| Formula | Space group | Theory | Remark | Top optical phonon [cm-1] |
|---|---|---|---|---|
| KH4B5C2O8 | Pma2 | ML-DFT-r2SCAN | without LO-TO splitting | 3312 |
| ScNpO3 | Pnma | ML-DFT-r2SCAN | without LO-TO splitting | 632 |